Machine-learning estimates, not calculations

crystal; functional; remark; work per unit area to separate the interface into two free surfaces [J m-2]
cubic VN (100)/trigonal Ta2C (01-11); ML-predicted r2SCAN+rVV10; -; 3.47
B1 HoS (100)/tetragonal Mo2N (001); ML-predicted r2SCAN+rVV10; -; 1.98
cubic TiC (100)/tetragonal Ba2HfS4 (001); ML-predicted r2SCAN+rVV10; this method failed a lab check: work of separation; 0.58
pyrite-type PdSb2 (100)/hexagonal PtSb (10-11); ML-predicted r2SCAN+rVV10; -; 1.63
TiSi2 (111) (Fddd)/cubic ScPt3 (110); ML-predicted r2SCAN+rVV10; -; 4.4
cubic LaPd3 (100)/cubic TiRu (100); ML-predicted r2SCAN+rVV10; -; 5.21
cubic NaF (100)/cubic Cu3TaSe4 (110); ML-predicted r2SCAN+rVV10; -; 0.37
cubic FeRh (100)/trigonal TiS2 (0001); ML-predicted r2SCAN+rVV10; this method failed a lab check: work of separation; 2.68
I4/mmm BaO2(001) on I4/mmm Li2CN2(101); ML-predicted r2SCAN+rVV10; -; 0.48
face-centered cubic Pt (111)/monoclinic TiS3 (001); ML-predicted r2SCAN+rVV10; this method failed a lab check: work of separation; 1.43
orthorhombic Zr3AlN (010)/cubic GaP (110); ML-predicted r2SCAN+rVV10; this method failed a lab check: work of separation; 3.14
cubic Fe (110)/hexagonal Ti2InN (0001); ML-predicted r2SCAN+rVV10; -; 5.02